Estimated by a model fitted to DFT

monoclinic ZrO2, Cu_i interstitial beside Y on the Zr site; ML-predicted HSE06 (remark: shallow levels aren't counted); position of the 0/-2 level above the VBM 4.76 eV
cubic BAs in F-43m, F_As-Ti_B pair; ML-predicted HSE06 (remark: shallow levels aren't counted); 0/-1 level relative to the VBM 1 eV
InGaZnO4 in P2/m, substitutional Li on the In sublattice paired with Na in place of one Ga atom, an ordered alloy; ML-estimated HSE06 (remark: shallow levels aren't counted); transition level above valence band (-2/-3) 1.63 eV
m-HfO2, W on Hf's site next to W on Hf's site; estimated HSE06 (remark: shallow levels aren't counted); transition level above valence band (+4/+3) 2.34 eV
rock-salt MgO, chromium atom at an interstitial site beside carbon replacing an oxygen atom; ML-predicted HSE06 (remark: shallow levels aren't counted); -1/-2 charge-state transition energy above the VBM 6.32 eV
anatase TiO2, Fe_Ti-Mg_Ti complex; ML-estimated HSE06 (remark: shallow levels aren't counted); transition level above valence band (-2/-3) 1.68 eV
β-Si3N4, Re atom occupying a Si site next to interstitial Mn; ML-estimated HSE06 (remark: shallow levels aren't counted); (-2/-3) level measured from the valence band maximum 5.7 eV
wurtzite AlN, Si_N-Al_i pair; ML-predicted HSE06 (remark: shallow levels aren't counted); transition level above valence band (+3/+2) 0.7 eV